Estimates for ideal, clean interfaces

compound; method; remark; work of separation [J/m2]
film of fcc Co(111) on hexagonal NbN(10-10); ML-estimated r²SCAN+rVV10; -; 3.1
Fd-3m Si(100) on P63/mmc LaSeF(10-10); ML-estimated r²SCAN+rVV10; -; 0.79
film of cubic MgTe2(100) on tetragonal Ba2OTe(001); ML-estimated r²SCAN+rVV10; -; 0.37
film of rhombohedral Ti8C5(01-12) on tetragonal K2MgH4(001); ML-estimated r²SCAN+rVV10; this method failed a lab check: work of separation; 0.6
Zr(0001) on HfGeO4(112) (scheelite structure); ML-estimated r²SCAN+rVV10; this method failed a lab check: a work of adhesion's change between two substrates; 3.46
film of cubic SrTl(111) on orthorhombic Cu2GeTe3(121); ML-estimated r²SCAN+rVV10; -; 1.95
I-4 Ni3P(101) on P63/mmc Na3P(0001); ML-estimated r²SCAN+rVV10; this method failed a lab check: work of separation; 1.42
Im-3m Na(111) on Fm-3m Ag(111); ML-estimated r²SCAN+rVV10; -; 1.1
film of rhombohedral AlF3(01-12) on orthorhombic Ag2SO4(011); ML-estimated r²SCAN+rVV10; -; 0.34
film of hcp Os(10-10) on hexagonal Ti(0001); ML-estimated r²SCAN+rVV10; -; 6.2
film of L10 NbIr(101) on hexagonal MoN(11-20); ML-estimated r²SCAN+rVV10; -; 4.19
film of fluorite CaF2(110) on pyrochlore La2Zr2O7(110); ML-estimated r²SCAN+rVV10; -; 1.06
film of cubic TiC(100) on hexagonal SrPd5(10-10); ML-estimated r²SCAN+rVV10; -; 2.38
film of rhombohedral PdCoO2(0001) on SnSe(111) (Cmcm); ML-estimated r²SCAN+rVV10; this method failed a lab check: work of separation; 2.86
Pm-3m NbRh3(100) on Pnnm Pd2B(010); ML-estimated r²SCAN+rVV10; -; 3.99
P4/nmm Ta2Se(001) on Pm-3m CsPbBr3(100); ML-estimated r²SCAN+rVV10; this method failed a lab check: work of separation; 0.34
film of fluorite-type PtIn2(110) on cubic V3Ge(110); ML-estimated r²SCAN+rVV10; -; 3.3
film of tetragonal V8N(100) on tetragonal Ti5Se4(100); ML-estimated r²SCAN+rVV10; -; 2.34
film of rock-salt TbAs(100) on cubic MgPd(100); ML-estimated r²SCAN+rVV10; -; 1.97
film of hexagonal CuS(0001) on cubic Si(110); ML-estimated r²SCAN+rVV10; this method failed a lab check: work of separation; 1.56
film of ZrSi2-type HfGe2(010) on orthorhombic YGe(111); ML-estimated r²SCAN+rVV10; -; 2.06
film of cubic MgAu(100) on TiSi2-type RuAl2(111); ML-estimated r²SCAN+rVV10; this method failed a lab check: work of separation; 2.85
film of orthorhombic BaPd(010) on trigonal SrMg2Sb2(10-11); ML-estimated r²SCAN+rVV10; this method failed a lab check: work of separation; 0.8
film of tetragonal Nb4O5(201) on hexagonal NbSe2(0001); ML-estimated r²SCAN+rVV10; -; 1.54